Estimated by a model fitted to DFT

Calculations on the Cl_i–H_i complex in zincblende GaAs with ML-estimated HSE06 (remark: shallow levels aren't counted) yield a (2+/0) level relative to the valence band maximum of 0.2 eV.

With ML-predicted HSE06, we obtain for the B_Al–Mn_Al complex in wurtzite AlN (P63mc, no. 186) (remark: shallow levels aren't counted) a (+/0) level relative to the valence band maximum of 1.39 eV.

With ML-estimated HSE06, we obtain for the S_O–V_O complex in cubic Sc2O3 (Ia-3, no. 206) (remark: shallow levels aren't counted) a (-/2-) level relative to the valence band maximum of 5.64 eV.

With ML-predicted HSE06, we obtain for the Be_B–Lu_B complex in cubic BAs (F-43m, no. 216) (remark: shallow levels aren't counted) a (0/-) level relative to the valence band maximum of 0.27 eV.

Calculations on N on Ge's site next to interstitial Mn in diamond-cubic Ge (Fd-3m) with ML-HSE06 (remark: shallow levels aren't counted) yield a (+/0) level relative to the valence band maximum of 0.27 eV.

Calculations on F on O's site next to Ge on Cu's site in Cu2O (Pn-3m) with ML-predicted HSE06 (remark: shallow levels aren't counted) yield a (+/0) level relative to the valence band maximum of 0.18 eV.

Calculations on Sc on Si's site next to Zr on Hf's site in HfSiO4 (I41/amd) with ML-predicted HSE06 (remark: shallow levels aren't counted) yield a (0/-) level relative to the valence band maximum of 0.79 eV.

With surrogate HSE06, we obtain for As on Si's site next to interstitial Mn in diamond cubic Si (Fd-3m) (remark: shallow levels aren't counted) a (+/0) level relative to the valence band maximum of 0.86 eV.

With estimated HSE06, we obtain for the Be_Si–S_O complex in low quartz (SiO2) (remark: shallow levels aren't counted) a (0/-) level relative to the valence band maximum of 3.97 eV.

Calculations on the Ti_Be–N_i complex in wurtzite BeO (P63mc, no. 186) with estimated HSE06 (remark: shallow levels aren't counted) yield a (4+/3+) level relative to the valence band maximum of 0.14 eV.

Calculations on the Ga_Al–Cr_i complex in α-Al2O3 (R-3c, no. 167) with ML-HSE06 (remark: shallow levels aren't counted) yield a (-/2-) level relative to the valence band maximum of 7.45 eV.

With ML-predicted HSE06, we obtain for Si on Al's site next to interstitial Ni in zinc-blende AlAs (F-43m) (remark: shallow levels aren't counted) a (+/-) level relative to the valence band maximum of 2.07 eV.

Calculations on Al on Zr's site next to S on O's site in monoclinic ZrO2 (P21/c) with ML-predicted HSE06 (remark: shallow levels aren't counted) yield a (3+/+) level relative to the valence band maximum of 2.03 eV.

Calculations on the F_O–Mo_Ga complex in monoclinic Ga2O3 with surrogate HSE06 (remark: shallow levels aren't counted) yield a (4+/3+) level relative to the valence band maximum of 0.96 eV.

Calculations on the Na_Si–Sc_Si complex in 4H-SiC (P63mc, no. 186) with surrogate HSE06 (remark: shallow levels aren't counted) yield a (0/-) level relative to the valence band maximum of 0.78 eV.

Calculations on Na on Ge's site next to Na on Ge's site in rutile GeO2 (P42/mnm) with estimated HSE06 (remark: shallow levels aren't counted) yield a (4-/5-) level relative to the valence band maximum of 2.75 eV.